Estimated by a model fitted to DFT

Formula & Method & Remark & Separation work [J/m^2] \\
\hline
P-3m1 Ta2C(10-10) on Pm-3m CsBr(110) & surrogate r2SCAN+rVV10 & this method failed a lab check: work of separation & 0.77 \\